Sr2Hf3Zn2 in R3m, rhombohedral by ML-r2SCAN -> interband ε2 (0.5 eV) 45
gallium orthotantalate in Pnc2, orthorhombic by ML-r2SCAN shifted to the HSE06 gap -> onset of direct absorption at 1 per μm 5.3 eV
trithallium phosphate in Imm2, orthorhombic by ML-r2SCAN -> largest clamped film e31f 0.22 C/m²
MgZr2Cu in P4/mmm, tetragonal by ML-r2SCAN -> unscreened plasma energy of free electrons 3.8 eV